Estimates, from a fitted model

Columns: ML-estimated formation enthalpy [eV/atom]; ML-estimated point of fusion [K]; ML-estimated thermal conductivity [W/(m K)]; ML-estimated bulk modulus [GPa]
LaO -3.13 2674 43 129
Ni(AlH4)2 -0.02 634 10 34.2
F$_{7}$H$_{2}$K$_{3}$Mn -2.67 765 1.4 34.6
NaFeH$_{2}$ZrO$_{5}$ -2.17 1210 2.8 95
TiLa4 -0.02 1072 8 32.0
CGe 0.12 2030 536 198
BiS$_{0.26}$Se$_{0.74}$I -0.37 800 0.58 23.3
KIO$_{2}$Cl$_{2}$ -1.02 525 0.60 14.2
Ca2NiF6 -3.54 1514 3.4 85
BaNi$_{3}$ -0.07 1275 9 73
CsBrCl$_{2}$ -1.27 446 0.48 9.0
NH$_{4}$Ga(SeO$_{4}$)$_{2}$ -1.02 616 1.4 31.4
TlTcO$_{4}$ -1.34 712 1.3 23.1
H$_{3}$O$_{8}$RbSiTi$_{2}$ -2.48 1051 1.8 60
Pt$_{0.81}$Sn$_{0.19}$ -0.31 1638 16 229
LiNdC$_{2}$N$_{4}$ -0.77 1306 3.4 81
Ni$_{3}$O$_{4}$ -1.12 1615 10 168
K$_{2}$FeTeI$_{3}$Br$_{6}$ -0.86 562 0.44 13.0
EuCoS$_{3}$ -1.28 1346 2.4 71
Sn2Cu -0.05 674 41 72
K$_{3}$CuMoF$_{9}$ -2.73 845 1.1 36.3
Ni$_{0.4925}$Ca$_{0.0205}$Fe$_{2.462}$O$_{4}$ (Fd$\bar{3}$m, No. 227) -1.66 1719 7.8 192
MnH2 -0.12 1032 13 73
AlBCr -0.36 1808 15 188